At the ML-r2SCAN meta-GGA level, Hf4NiNaSb2 [Pm] shows a DOS at the Fermi level of 0.588 per eV per atom.